# Neural-network predictions for real and hypothetical materials (not calculations)

[ML-r2SCAN+rVV10] BaMg2Bi2 (Fddd), at 300 K: isotopically pure lattice thermal conductivity = 1.77 W/(m K)
[ML-r2SCAN meta-GGA] AuGaSiO5 (C2/m), at 300 K: isotopically pure lattice thermal conductivity = 12.0 W/(m K)
[ML-r2SCAN meta-GGA] ZnV3O7 (No. 62), at 300 K: isotopically pure lattice thermal conductivity = 2.40 W/(m K)
[ML-r2SCAN meta-GGA] Cs3AuSe2 (Ibam), at 300 K: isotopically pure lattice thermal conductivity = 0.48 W/(m K)
[ML-r2SCAN+rVV10] Fr2CuCrS4 (Fddd), at 300 K: isotopically pure lattice thermal conductivity = 1.06 W/(m K)
[ML-r2SCAN+rVV10] BaCdAsF (No. 129): mean lattice thermal conductivity with one isotope of each element at 300 K by the Boltzmann equation in r2SCAN = 3.5 W/(m K)
[ML-r2SCAN meta-GGA] BaCu2SnS4 (I-4), at 300 K: isotopically pure lattice thermal conductivity = 1.10 W/(m K)
[ML-r2SCAN meta-GGA] BaCu4TiO(PO4)4 (No. 90), at 300 K: isotopically pure lattice thermal conductivity = 2.22 W/(m K)
[ML-r2SCAN+rVV10] CsPbVSe4 (No. 62): mean lattice thermal conductivity with one isotope of each element at 300 K by the Boltzmann equation in r2SCAN = 0.38 W/(m K)
[ML-r2SCAN+rVV10] BaAuScTe3 (P21/m), temperature: 300: mean lattice thermal conductivity with one isotope of each element at 300 K by the Boltzmann equation in r2SCAN = 1.05 W/(m K)
[ML-r2SCAN meta-GGA] Lu12SiO20 (No. 197), at 300 K: isotopically pure lattice thermal conductivity = 2.40 W/(m K)
[ML-r2SCAN+rVV10] CdF2·H2O (No. 5), at 300 K: isotopically pure lattice thermal conductivity = 2.65 W/(m K)